LaYSc2O6 in Pnma by ML-r2SCAN -> high-frequency dielectric constant ε_∞ 4.48
amorphous C40Al38Ti22 oxide by ML-r²SCAN+rVV10 (remark: a learned potential made the glass) -> density 3.08 g/cm³
Ti-terminated Ti2GaC(0001) with a Mo(110) overlayer by ML-r²SCAN+rVV10 (remark: this method failed a lab check) -> ideal work of separation 5.18 J/m²
Rb3Ta5O14 in P-62m, O migration by the vacancy mechanism, charge: 1, path: the easiest by ML-r²SCAN on a learned potential's paths -> migration barrier 0.73 eV
Rh electrode on a-ZrO2 by ML-r2SCAN (remark: a learned potential made the glass; this method failed a lab check) -> eWF 4.76 eV
Co2CuGe3 in Pmc2_1 by ML-r2SCAN -> bulk modulus B 146 GPa
silver metagermanate (Ag2GeO3) in P2_1/c, F dopant on an O site by ML-HSE06 (remark: further charges may be stable) -> ε(+/0) − E_v 1.43 eV
(100) Ca3SnSe4 surface in Cmmm by ML-r²SCAN+rVV10 -> IP 4.53 eV
CdNb2F12 in C2 by ML-r²SCAN and r²SCAN+rVV10 -> static relative permittivity 6.03
PdCu3Al8 in Pm-3m by ML-r2SCAN -> estimated band-gap energy 0.00 eV
Mg2Zn2Cu2GeAu in Cm by ML-r2SCAN -> estimated band-gap energy 0.00 eV
amorphous Nb63Al27In10 oxide by ML-r2SCAN (remark: a learned potential made the glass) -> static dielectric constant 17.0
CsSbBr6 in C2/c by ML-r²SCAN+rVV10 -> electron effective mass m* 0.95 m₀
Li3PO4(110) with a CuZn(110) overlayer by ML-r²SCAN+rVV10 with HSE06 band edges -> φ_Bn 4.79 eV
interface of CaZrO3 with BiScO3 on a (001) K0.5Ag0.5Ta0.75Sb0.25O3 substrate by an ML model of a dielectric-dependent hybrid + spin-orbit coupling (remark: this method failed a lab check) -> conduction band offset (BiScO3 relative to CaZrO3) -1.29 eV
Sr9Ca6La3Y2Bi15 in P-1, La-on-Sr antisite defect, growth conditions giving the lowest defect formation energy by ML-r²SCAN+rVV10 with HSE06 band edges (remark: further charges may be stable) -> formation energy ΔE_f with the Fermi level at the center of the bandgap -0.05 eV